cubic GeMg₂S₄ (Fd-3m); ML-r2SCAN and HSE06; ε_inf 5.4
interface between In(101) and MoB(112); ML-r2SCAN+rVV10 (remark: this method failed a lab check); work of separation (WoS) 2.1 J m-2
F-43m CdTe(110) on P-3m1 Er2O2Se(0001); ML-r2SCAN+rVV10 (remark: this method failed a lab check); work of interfacial separation 0.3 J m-2
cubic Zn₄Rh₇Ge₆ (Im-3m), (110) slab; ML-r2SCAN; ΔE_ads(H₂O) at the r²SCAN level -0.6 eV
Ca2CuZn2AsP2 (P63mc); ML-r2SCAN; clamped-ion permittivity ε∞ computed with the r2SCAN functional 11
crystalline RuZrC₂–a-Al₂O₃ interface; ML-r2SCAN (remark: a learned potential made the glass); unrelaxed W_sep 1.5 J m-2
rhombohedral Ba₆LiZr₄N₂₀ (R-3m); ML-PBEsol; electron-phonon resistivity at 300 K 109 μΩ·cm
orthorhombic MgLaZn₂O₆ (Pmn2₁); ML-r2SCAN; G 49 GPa
interface of AlAsSb (37.5% Sb) with AlInAs (50% Al), pseudomorphic on InP(001); ML-HSE06 with spin–orbit coupling (remark: this method failed a lab check); conduction band offset of the second layer with respect to the first layer -0.3 eV
a-Si-Lu-O (cation ratio Si:Lu = 83:17); ML-r2SCAN+rVV10 (remark: a learned potential made the glass); density ρ 3.2 g cm⁻³
monoclinic PtTeO₄ (P2/c); ML-r2SCAN+U (remark: without LO-TO splitting); highest phonon wavenumber at q = 0 (without LO–TO splitting) 718 1/cm
TlCu7S4 (P4/n), (102) surface; an ML model of the study of adsorption in HSE06+D4 (starting from r2SCAN's structures); OH adsorption energy (HSE06+D4) 0.8 eV
Im-3m W(110) on Pnma SrSnO3(001), fit 2; ML-r2SCAN+rVV10 (remark: this method failed a lab check); work of interfacial separation 3.3 J m-2
cubic MgAl₂O₄(110) on a tetragonal BaWO₄(001) substrate; ML-r2SCAN+rVV10 with HSE06 band edges; valence band offset of the film with respect to the substrate 0.8 eV
trigonal Na₂Al₃Ga₃S₁₀ (P3₂); ML-HSE06; predicted E_gap 3.7 eV
amorphous La81Ba14Hf5 oxide; ML-r2SCAN with HSE06's shift (remark: a learned potential made the glass; this method failed a lab check); predicted optical band gap Eg from the Tauc plot 4.8 eV
interface between Zn(0001) and AlN(10−10); ML-r2SCAN+rVV10 with HSE06 band edges; φBn 2.7 eV
tetragonal strontium sulphate (I4₁/a), (101) slab; ML-r2SCAN; surface formation energy 0.6 J m-2
Y₃Cu–a-HfO₂ interface; ML-r2SCAN (remark: a learned potential made the glass; this method failed a lab check); EWF 3.3 eV
amorphous SiO₂/HfO₂ gate stack with 10.9×10¹⁴ cations/cm² in its 50% Be–50% Nb oxide dipole layer; ML-r2SCAN (remark: a learned potential made the glass; this method failed a lab check; the HfO2 is largely crystalline); threshold voltage shift ΔVth -0.03 V
monoclinic Tl₂GeS₄ (C2/m), vacancy on the Ge sublattice (V(Ge)); ML-r2SCAN with HSE06 band edges (remark: further charges may be stable); trap level Et − Ev (0/+1) 0.8 eV
tetragonal Sb₂Ga₂Zn (I4/mmm); ML-r2SCAN; predicted E_gap 0.0 eV
a-Ta-Bi-La-O (cation ratio Ta:Bi:La = 77:14:9); ML-r2SCAN+rVV10 (remark: a learned potential made the glass); density ρ 7.7 g cm⁻³
monoclinic Bi₇Os₁₆AsO₄₈ (Cm); ML-r2SCAN; bulk modulus 126 GPa